Estimates, from a fitted model

Table. ML-estimated melting point [K].
CuInP2Te6 | 782
I6K2Se | 658
Al3NbZr4 | 1792
NiPb | 1084
Nd6S11Sn | 1713
Li2NaSb | 1099
F2O7 | 143
GeMnNi7Pt4 | 1491
Lu2Ga | 1562
Ba2Ti (space group P63/mmc) | 906
TbBiF6 | 1085